Estimated by a model fitted to DFT

SnO, Pd_int [0], tetragonal / ML-HSE06 / hopping barrier for long-range diffusion: 0.65 eV
rutile germanium dioxide, vanadium in an interstitial position next to vanadium in an interstitial position / ML-HSE06 (remark: shallow levels aren't counted) / transition level above valence band (+6/+5): 1.12 eV
hexagonal GaN, O on N's site next to interstitial O / ML-predicted HSE06 / binding energy (positive if they attract) (between neutral defects): 1.36 eV
rutile SnO2, C_Sn-Ta_Sn complex / surrogate HSE06 / binding energy for all-neutral constituents: 0.51 eV
silicon, interstitial Cr and As on the Si sublattice side by side / estimated HSE06 / fixed-charge binding energy for As_Si(+1) + Cr_i(+1) → As_Si–Cr_i(+2): -0.41 eV
α-quartz SiO2, Li_Si-Be_i pair / estimated HSE06 (remark: shallow levels aren't counted) / transition level above valence band (+2/+1): 0.22 eV
CuAu-I ordered InGaAs2 (space group P-4m2), vacant Ga site in the first coordination shell of the Hf_Ga substitutional defect, an ordered alloy / ML-predicted HSE06 (remark: shallow levels aren't counted) / transition level above valence band (0/-1): 0.07 eV
Ge, Cl interstitial with charge -1, diamond-cubic / estimated HSE06 / hopping barrier for long-range diffusion: 1.28 eV
Ga2O3, mobile interstitial Pd in charge state +1, β-phase / surrogate r2SCAN / energy barrier for diffusion (excluding formation): 0.24 eV
bixbyite Y2O3, Fe_Y-P_Y complex / ML-HSE06 / binding energy (positive if they attract) (Fe_Y(-1) + P_Y(-2) → Fe_Y–P_Y(-3)): 0.51 eV
zircon, ZrSiO4, nearest-neighbour pair of Ta substituting for Si and one W atom in place of a host Si atom / estimated HSE06 (remark: shallow levels aren't counted) / location of ε(+1/0) above the valence band edge: 5.04 eV
GaSb (space group F-43m), W(Ga) diffusing via V(Ga), q = -2, zinc-blende / ML-estimated r2SCAN / migration enthalpy: 1.96 eV
2H-WS2, Cd on W's site next to Ta on W's site / estimated HSE06 / E_B (neutral): 0.38 eV
antiferrodistortive strontium titanium oxide, gallium-on-strontium substitution paired with a vanadium interstitial / ML-estimated HSE06 (remark: shallow levels aren't counted) / transition level above valence band (+1/0): 3.03 eV
4H-SiC (space group P63mc), nearest-neighbour configuration of Ag occupying one C site and one Lu atom in place of a host Si atom / surrogate HSE06 (remark: shallow levels aren't counted) / transition level for -2/-3 relative to the VBM: 2.93 eV
β-Si3N4, P on N's site next to a vacancy of N / ML-predicted HSE06 (remark: shallow levels aren't counted) / thermodynamic charge transition level (-2/-3) from the valence band: 5.31 eV
GaAs (space group F-43m), migration of interstitial S, zinc-blende, charge -2 / ML-estimated r2SCAN / diffusion barrier: 1.02 eV
HfSiO4 (space group I41/amd), Be occupying one Hf site with Ti substituting for Hf as its nearest neighbour / surrogate HSE06 / binding energy (positive if they attract) (Fermi level at mid-gap): 0.28 eV
wurtzite BeO (space group P63mc), Te_O-F_i pair / ML-HSE06 (remark: shallow levels aren't counted) / ε(0/-1) − E_V: 3.31 eV
α-Al2O3, As on the O sublattice in the first coordination shell of substitutional Sn on the Al site / ML-HSE06 / pair binding energy at total charge +1: 0.58 eV
HfZrO4 (space group Pc), single Cr interstitial adjacent to In at a site normally held by Zr, an ordered alloy / estimated HSE06 / reaction energy gain for In_Zr(-1) + Cr_i(+3) → In_Zr–Cr_i(+2): 0.87 eV
hexagonal BN, Li occupying one B site in the first coordination shell of the Se-on-N substitution / estimated HSE06 / association energy for Li_B(-2) + Se_N(+1) → Li_B–Se_N(-1): 3.29 eV
B1 magnesium monoxide, defect pair of an interstitial hydrogen atom and an interstitial vanadium atom / estimated DFT-HSE06 (remark: shallow levels aren't counted) / ε(0/-1) − E_v: 6.31 eV
Cu2O (space group Pn-3m), Sn migration by the interstitial mechanism, cuprite, charge +4 / surrogate r2SCAN / rate-limiting migration barrier: 0.97 eV